In0.5Al0.0625Ga0.4375As/AlAs0.375Sb0.625 on GaSb(110) by ML-HSE06 + spin-orbit coupling (remark: this method failed a lab check) → valence band lineup (In$_{0.5}$Al$_{0.0625}$Ga$_{0.4375}$As measured from AlAs$_{0.375}$Sb$_{0.625}$) 0.03 eV
ZnSe0.375Te0.625/In0.125Ga0.875As on AlAs(001) by ML-HSE06 + spin-orbit coupling (remark: this method failed a lab check) → valence band lineup (ZnSe$_{0.375}$Te$_{0.625}$ measured from In$_{0.125}$Ga$_{0.875}$As) -0.06 eV
junction between GaAs and GaSb on a (110) GaSb substrate by ML-HSE06 + spin-orbit coupling (remark: this method failed a lab check) → valence band lineup (GaAs measured from GaSb) -0.30 eV
junction between In$_{0.625}$Ga$_{0.375}$As$_{0.5}$P$_{0.5}$ and In$_{0.625}$Ga$_{0.375}$As on a (001) InP substrate by ML-HSE06 + spin-orbit coupling (remark: this method failed a lab check) → valence band lineup (In$_{0.625}$Ga$_{0.375}$As$_{0.5}$P$_{0.5}$ measured from In$_{0.625}$Ga$_{0.375}$As) -0.19 eV
junction between Hg$_{0.375}$Cd$_{0.625}$Se$_{0.5625}$Te$_{0.4375}$ and Hg$_{0.125}$Mg$_{0.875}$Te on a (001) CdTe substrate by ML-HSE06 + spin-orbit coupling (remark: this method failed a lab check) → valence band lineup (Hg$_{0.375}$Cd$_{0.625}$Se$_{0.5625}$Te$_{0.4375}$ measured from Hg$_{0.125}$Mg$_{0.875}$Te) 0.47 eV
junction between GaAs$_{0.875}$P$_{0.125}$ and In$_{0.0625}$Al$_{0.625}$Ga$_{0.3125}$As$_{0.4375}$Sb$_{0.5625}$ on a (001) InP substrate by ML-HSE06 + spin-orbit coupling (remark: this method failed a lab check) → valence band lineup (GaAs$_{0.875}$P$_{0.125}$ measured from In$_{0.0625}$Al$_{0.625}$Ga$_{0.3125}$As$_{0.4375}$Sb$_{0.5625}$) -0.05 eV
In0.8125Ga0.1875P/Hg0.125Zn0.375Mg0.5Se on GaAs(001) by ML-HSE06 + spin-orbit coupling (remark: this method failed a lab check) → valence band lineup (In$_{0.8125}$Ga$_{0.1875}$P measured from Hg$_{0.125}$Zn$_{0.375}$Mg$_{0.5}$Se) 0.67 eV
junction between In$_{0.125}$Ga$_{0.875}$As$_{0.4375}$Sb$_{0.5625}$ and Al$_{0.875}$Ga$_{0.125}$As on a (001) In$_{0.5}$Ga$_{0.5}$As substrate by ML-HSE06 + spin-orbit coupling (remark: this method failed a lab check) → valence band lineup (In$_{0.125}$Ga$_{0.875}$As$_{0.4375}$Sb$_{0.5625}$ measured from Al$_{0.875}$Ga$_{0.125}$As) 0.89 eV
In0.5625Al0.3125Ga0.125P/Al0.25Ga0.75As0.3125P0.6875 on GaAs(001) by ML-HSE06 + spin-orbit coupling (remark: this method failed a lab check) → valence band lineup (In$_{0.5625}$Al$_{0.3125}$Ga$_{0.125}$P measured from Al$_{0.25}$Ga$_{0.75}$As$_{0.3125}$P$_{0.6875}$) -0.29 eV
junction between AlAs$_{0.3125}$Sb$_{0.6875}$ and In$_{0.625}$Al$_{0.125}$Ga$_{0.25}$As on a (001) InP substrate by ML-HSE06 + spin-orbit coupling (remark: this method failed a lab check) → valence band lineup (AlAs$_{0.3125}$Sb$_{0.6875}$ measured from In$_{0.625}$Al$_{0.125}$Ga$_{0.25}$As) 0.25 eV
junction between Hg$_{0.625}$Zn$_{0.375}$S$_{0.8125}$Te$_{0.1875}$ and Zn$_{0.0625}$Cd$_{0.9375}$S on a (001) Ge substrate by ML-HSE06 + spin-orbit coupling (remark: this method failed a lab check) → valence band lineup (Hg$_{0.625}$Zn$_{0.375}$S$_{0.8125}$Te$_{0.1875}$ measured from Zn$_{0.0625}$Cd$_{0.9375}$S) 0.84 eV
junction between In$_{0.5}$Ga$_{0.5}$As and In$_{0.1875}$Al$_{0.0625}$Ga$_{0.75}$As on a (110) Zn$_{0.875}$Mg$_{0.125}$S substrate by ML-HSE06 + spin-orbit coupling (remark: this method failed a lab check) → valence band lineup (In$_{0.5}$Ga$_{0.5}$As measured from In$_{0.1875}$Al$_{0.0625}$Ga$_{0.75}$As) 0.15 eV
AlAs0.375P0.625/Si0.28125Ge0.59375Sn0.125 on AlAs(001) by ML-HSE06 + spin-orbit coupling (remark: this method failed a lab check) → valence band lineup (AlAs$_{0.375}$P$_{0.625}$ measured from Si$_{0.28125}$Ge$_{0.59375}$Sn$_{0.125}$) -1.37 eV
junction between GaAs and Al$_{0.125}$Ga$_{0.875}$As$_{0.5625}$Sb$_{0.4375}$ on a (001) InAs substrate by ML-HSE06 + spin-orbit coupling (remark: this method failed a lab check) → valence band lineup (GaAs measured from Al$_{0.125}$Ga$_{0.875}$As$_{0.5625}$Sb$_{0.4375}$) -0.06 eV
junction between In$_{0.5}$Al$_{0.125}$Ga$_{0.375}$As and Al$_{0.375}$Ga$_{0.625}$P on a (001) InP substrate by ML-HSE06 + spin-orbit coupling (remark: this method failed a lab check) → valence band lineup (In$_{0.5}$Al$_{0.125}$Ga$_{0.375}$As measured from Al$_{0.375}$Ga$_{0.625}$P) 0.18 eV
junction between In$_{0.125}$Ga$_{0.875}$As$_{0.3125}$P$_{0.6875}$ and Zn$_{0.6875}$Cd$_{0.3125}$S on a (001) GaAs substrate by ML-HSE06 + spin-orbit coupling (remark: this method failed a lab check) → valence band lineup (In$_{0.125}$Ga$_{0.875}$As$_{0.3125}$P$_{0.6875}$ measured from Zn$_{0.6875}$Cd$_{0.3125}$S) 1.16 eV
junction between Si$_{0.96875}$Sn$_{0.03125}$ and GaAs$_{0.1875}$Sb$_{0.8125}$ on a (001) GaAs substrate by ML-HSE06 + spin-orbit coupling (remark: this method failed a lab check) → valence band lineup (Si$_{0.96875}$Sn$_{0.03125}$ measured from GaAs$_{0.1875}$Sb$_{0.8125}$) -0.93 eV
junction between In$_{0.625}$Ga$_{0.375}$As and Al$_{0.25}$Ga$_{0.75}$As$_{0.25}$Sb$_{0.75}$ on a (001) InP substrate by ML-HSE06 + spin-orbit coupling (remark: this method failed a lab check) → valence band lineup (In$_{0.625}$Ga$_{0.375}$As measured from Al$_{0.25}$Ga$_{0.75}$As$_{0.25}$Sb$_{0.75}$) -0.50 eV
junction between ZnS$_{0.125}$Te$_{0.875}$ and In$_{0.5}$Al$_{0.5}$As on a (001) InP substrate by ML-HSE06 + spin-orbit coupling (remark: this method failed a lab check) → valence band lineup (ZnS$_{0.125}$Te$_{0.875}$ measured from In$_{0.5}$Al$_{0.5}$As) 0.24 eV
junction between In$_{0.3125}$Ga$_{0.6875}$As and Mg$_{0.0625}$Zn$_{0.5625}$Cd$_{0.375}$Se$_{0.9375}$Te$_{0.0625}$ on a (001) GaAs substrate by ML-HSE06 + spin-orbit coupling (remark: this method failed a lab check) → valence band lineup (In$_{0.3125}$Ga$_{0.6875}$As measured from Mg$_{0.0625}$Zn$_{0.5625}$Cd$_{0.375}$Se$_{0.9375}$Te$_{0.0625}$) 0.79 eV
junction between Hg$_{0.6875}$Zn$_{0.1875}$Cd$_{0.125}$S$_{0.0625}$Te$_{0.9375}$ and Zn$_{0.1875}$Cd$_{0.25}$Mg$_{0.5625}$Te on a (110) Zn$_{0.4375}$Mg$_{0.5625}$Te substrate by ML-HSE06 + spin-orbit coupling (remark: this method failed a lab check) → valence band lineup (Hg$_{0.6875}$Zn$_{0.1875}$Cd$_{0.125}$S$_{0.0625}$Te$_{0.9375}$ measured from Zn$_{0.1875}$Cd$_{0.25}$Mg$_{0.5625}$Te) 0.72 eV
junction between Si$_{0.15625}$Ge$_{0.71875}$Sn$_{0.125}$ and In$_{0.0625}$Al$_{0.9375}$As$_{0.1875}$P$_{0.8125}$ on a (001) Ge substrate by ML-HSE06 + spin-orbit coupling (remark: this method failed a lab check) → valence band lineup (Si$_{0.15625}$Ge$_{0.71875}$Sn$_{0.125}$ measured from In$_{0.0625}$Al$_{0.9375}$As$_{0.1875}$P$_{0.8125}$) 1.46 eV
junction between GaAs$_{0.9375}$Sb$_{0.0625}$ and In$_{0.1875}$Al$_{0.8125}$As$_{0.6875}$Sb$_{0.3125}$ on a (001) GaAs substrate by ML-HSE06 + spin-orbit coupling (remark: this method failed a lab check) → valence band lineup (GaAs$_{0.9375}$Sb$_{0.0625}$ measured from In$_{0.1875}$Al$_{0.8125}$As$_{0.6875}$Sb$_{0.3125}$) -0.07 eV
junction between Si$_{0.5625}$Ge$_{0.4375}$ and GaAs$_{0.6875}$P$_{0.3125}$ on a (110) Ge substrate by ML-HSE06 + spin-orbit coupling (remark: this method failed a lab check) → valence band lineup (Si$_{0.5625}$Ge$_{0.4375}$ measured from GaAs$_{0.6875}$P$_{0.3125}$) 0.30 eV